# Machine-learning estimates (not simulated directly)

When the mullite-type Bi2Ga4O9(100) surface (from the bulk band edges) is calculated with ML-DFT-HSE06, the VBM depth below vacuum is 5.86 eV.

When the (105) surface of Ba2SrLa6Sn3N3 in P4/mmm is calculated with ML-DFT-r2SCAN, the surface formation energy is 0.71 J/m^2.

We ran ML-r2SCAN+rVV10 on amorphous Si56H44 at 1.881 g/cm³ (remark: a learned potential made the glass) and found that its formation energy E_f is 0.18 eV/atom.

We ran ML-r2SCAN+rVV10 on a Mo(100)/BaZnF4(010) stack, lattice match 2 (remark: this method failed a lab check) and found that its work of interfacial separation is 0.78 J/m^2.

We ran ML-DFT-HSE06 on CsInGeCl6 in P312 and found that its predicted band gap is 4.03 eV.

When two-layer SnBi2Se4 is calculated with ML-r2SCAN+rVV10 (remark: this method failed a lab check), the interlayer separation energy is 0.297 J/m^2.

We ran ML-DFT-r2SCAN on HfZrCSb in P6_3mc and found that its electrical resistivity at 300 K is 26.9 μΩ-cm.

When the Rb2P3(111)/tetragonal TiSe2(110) heterointerface is calculated with ML-r2SCAN+rVV10 with HSE06 band edges, the valence band offset ΔE_v (positive if lower in TiSe2) is 0.39 eV.

We ran ML-DFT-r2SCAN on Sc6ZnP2 in P-62m and found that its plasma frequency ω_p is 2.07 eV.

When P63/mmc Zr(0001) on Fm-3m ThSe(100) is calculated with ML-r2SCAN+rVV10 (remark: this method failed a lab check), the work of interfacial separation is 2.16 J/m^2.

When (NO)F·3HF in R3 is calculated with ML-r2SCAN+U, the effective mass (holes) is 23.5 m₀.

When Mg3Te2As4SeS4 in P2_1/c (temperature: 300) is calculated with ML-DFT-r2SCAN, the direction-averaged phonon thermal conductivity of the isotopically pure crystal at 300 K from the Boltzmann transport equation with r2SCAN is 3.16 W/m-K.

When the In0.5Al0.0625Ga0.4375As/GaAs1−xSbx (x = 0.5625) heterojunction, strained to GaSb (110) is calculated with ML-HSE06 + SOC (remark: this method failed a lab check), the valence band offset ΔE_v (positive if lower in GaAs0.4375Sb0.5625) is -0.35 eV.

We ran ML-DFT-r2SCAN on Mg4NiHgF12 in Cmc2_1 and found that its effective mass (holes) is 18.7 m₀.

When the SiO2(100) (P4_12_12)/HfSe2(0001) heterointerface is calculated with ML-r2SCAN+rVV10 with HSE06 band edges, the valence band offset ΔE_v (positive if lower in HfSe2) is -3.13 eV.

When I41md NbP(001) on P4/nmm SrTiN2(001) is calculated with ML-r2SCAN+rVV10 with HSE06 band edges (remark: this method failed a lab check), the E_c − E_F at the interface is -0.02 eV.

We ran ML-DFT-r2SCAN on Be3Mo on amorphous ZrO2 with 4.5 O/nm² between them (remark: a learned potential made the glass; this method failed a lab check) and found that its effective work function (EWF) is 3.82 eV.

We ran ML-r2SCAN+rVV10 on Cs3RbSn2As4S12 in P-3 (at 300 K) and found that its lattice thermal conductivity κ_pure of isotopically pure material is 0.80 W/m-K.

When Ba3CuAg2 in P4/mmm is calculated with ML-DFT-r2SCAN, the plasma frequency ω_p is 4.28 eV.

We ran ML-r2SCAN+rVV10 on non-crystalline Ga4Ge30Se58S8 (at.%) (remark: a learned potential made the glass) and found that its mass density ρ_m is 4.13 g/cc.

We ran ML-r2SCAN, quasi-harmonic to first order on Sc2HfN3 in I4/mmm and found that its r²SCAN orientation-averaged coefficient of linear thermal expansion at 300 K is 6.7 ppm/°C.

When the FrPaAs2(0001) surface in R-3m is calculated with ML-DFT-r2SCAN, the surface formation energy is 0.37 J/m^2.

We ran ML-DFT-HSE06 on NaBa2GaO4 in P213 and found that its predicted band gap is 4.93 eV.

We ran ML-r2SCAN+rVV10 on monolayer SnSe2 on a Pd(111) electrode and found that its rigid work of separation is 2.02 J/m^2.